Learned estimates of DFT results for possibly hypothetical materials:

We ran ML-r²SCAN with HSE06 band edges on interstitial F in CrF3 [R-3c] (remark: further charges may be stable) and found that its (0/-1) CTL below the CBM is 3.15 eV.
When a neutral As vacancy defect (Vac_As) in Mg2Zn2Si3As6S [P1, no. 1] is calculated with ML-DFT-r2SCAN, the change in net magnetic moment per vacancy is 0.840 μ_B.